Surrogate-model predictions for materials that may not exist (not simulated directly)

We ran ML-r2SCAN+U on Mg4N2O9 (space group C2/m, no. 12) (at 300 K) and found that its four phonon percent of heat carrying phonons scattering is 17.
We ran ML-r2SCAN+rVV10 on barium nickel sulfide (BaNiS2) (space group Cmcm, no. 63) (at 300 K) and found that its four phonon percent of heat carrying phonons scattering is 15.
When copper cobalt titanium sulfide (Cu2CoTiS4) (space group I-42m, no. 121) (at 300 K) is calculated with ML-r2SCAN meta-GGA, the four phonon percent of heat carrying phonons scattering is 17.
When barium aluminum oxide (Ba2Al2O5) (space group Pmc21, no. 26) (at 300 K) is calculated with ML-r2SCAN+U, the four phonon percent of heat carrying phonons scattering is 12.
When Rb2SrY4Mg2Te10 (space group Cmcm, no. 63) (at 300 K) is calculated with ML-r2SCAN+rVV10, the four phonon percent of heat carrying phonons scattering is 12.
We ran ML-r2SCAN meta-GGA on Cs4YMg3SeO3F11 (space group P-1, no. 2) (at 300 K) and found that its four phonon percent of heat carrying phonons scattering is 15.
When Mn2CO7 (space group Pmn21, no. 31) (at 300 K) is calculated with ML-r2SCAN+rVV10, the four phonon percent of heat carrying phonons scattering is 21.
When lanthanum magnesium iron oxide (LaMg2FeO6) (space group R3, no. 146) (at 300 K) is calculated with ML-r2SCAN+U, the four phonon percent of heat carrying phonons scattering is 5.6.
When SmRhO3 (space group Pnma) (at 300 K) is calculated with ML-r2SCAN meta-GGA, the four phonon percent of heat carrying phonons scattering is 8.
We ran ML-r2SCAN meta-GGA on LiHgZn3InS6 (space group Pm, no. 6) (at 300 K) and found that its four phonon percent of heat carrying phonons scattering is 22.
When Cu2MgGeO2S2 (space group P21/c) (at 300 K) is calculated with ML-r2SCAN meta-GGA, the four phonon percent of heat carrying phonons scattering is 21.
When Tl2V2AsO4F5 (space group I4/mmm, no. 139) (at 300 K) is calculated with ML-r2SCAN+U, the four phonon percent of heat carrying phonons scattering is 22.
When magnesium pyrovanadate (Mg2V2O7) (space group P21/c, no. 14) (at 300 K) is calculated with ML-r2SCAN meta-GGA, the four phonon percent of heat carrying phonons scattering is 4.5.
When barium aluminum nitride (Ba3Al2N4) (space group P41212, no. 92) (at 300 K) is calculated with ML-r2SCAN+rVV10, the four phonon percent of heat carrying phonons scattering is 8.
When Fe2O2(SeO4) (space group Ccce, no. 68) (at 300 K) is calculated with ML-r2SCAN meta-GGA, the four phonon percent of heat carrying phonons scattering is 9.
We ran ML-r2SCAN meta-GGA on cupric fluoride (CuF2) (space group C2/m, no. 12) (at 300 K) and found that its four phonon percent of heat carrying phonons scattering is 15.
We ran ML-r2SCAN meta-GGA on praseodymium tin oxide (Pr2SnO5) (space group P42/n, no. 86) (at 300 K) and found that its four phonon percent of heat carrying phonons scattering is 6.
We ran ML-r2SCAN meta-GGA on Nd3WO6Cl3 (space group P63/m) (at 300 K) and found that its four phonon percent of heat carrying phonons scattering is 3.8.
We ran ML-r2SCAN+U on CaLaBiMnS6 (space group Pmm2) (at 300 K) and found that its four phonon percent of heat carrying phonons scattering is 11.
When germanium(IV) sulfide (GeS2) (space group Fdd2, no. 43) (at 300 K) is calculated with ML-r2SCAN+rVV10, the four phonon percent of heat carrying phonons scattering is 27.
We ran ML-r2SCAN+rVV10 on Ca5Se4O (space group Immm, no. 71) (at 300 K) and found that its four phonon percent of heat carrying phonons scattering is 11.
When trirutile cobalt antimonate (at 300 K) is calculated with ML-r2SCAN meta-GGA, the four phonon percent of heat carrying phonons scattering is 4.0.
When SrS3 (space group Aea2) (at 300 K) is calculated with ML-r2SCAN meta-GGA, the four phonon percent of heat carrying phonons scattering is 21.
We ran ML-r2SCAN+U on MnGeF6 (space group R-3) (at 300 K) and found that its four phonon percent of heat carrying phonons scattering is 17.